Compound, Symmetry, System, Theory, Remark, Result
orthorhombic CaF₁₁In₂V₃, Amm2, -, ML-HSE06, -, electronic contribution to the dielectric constant 2.99
Ga(010)/Sr-terminated SrHfO₃(101), -, -, ML-r2SCAN+rVV10 with HSE06 band edges, -, n-type barrier height 2.05 eV
crystalline Ti₃ScN₄–amorphous ZrO₂ interface, -, -, ML-r2SCAN, a learned potential made the glass, unrelaxed W_sep 1.98 J m⁻²
hexagonal Pt₉Sn₄Ti, P6₃/mmc, (0001) facet, ML-RPBE, -, oxygen adsorption energy calculated with the RPBE functional 1.43 eV
"CaHfO₃/Ca₀.₅Pb₀.₅SnO₃ heterostructure, strained to BaSn₀.₂₅Ti₀.₇₅O₃ (001)", -, -, an ML model of a dielectric-dependent hybrid + spin-orbit coupling, this method failed a lab check, valence-band offset (CaHfO₃ minus Ca₀.₅Pb₀.₅SnO₃) -1.09 eV
amorphous As61Al39 oxynitride with 13% N, -, -, ML-r2SCAN, a learned potential made the glass, energy of formation per atom -2.15 eV atom⁻¹
tetragonal O₁₂RaTi₄Zn₃, P4/mmm, -, ML-r2SCANh, -, predicted bandgap 3.05 eV
GaSb2S, P4/mmm, (310) surface, ML-r2SCAN+rVV10, -, surface energy per unit area 0.31 J m⁻²